{"formula": "MoCsSbO6", "sg": "Ima2", "xc": "ML-r²SCAN", "ε_∞ (r2SCAN)": 4.21}
{"formula": "Sr5Zr3F22", "sg": "P21212", "xc": "ML-r²SCAN", "clamped-ion dielectric permittivity ε(∞)": 2.43}
{"formula": "GePo3O8", "sg": "Ia-3", "xc": "ML-HSE06", "clamped-ion dielectric permittivity ε(∞)": 5.02}
{"formula": "RbNaZrO3", "sg": "C2/c", "xc": "ML-r²SCAN", "clamped-ion dielectric permittivity ε(∞)": 3.10}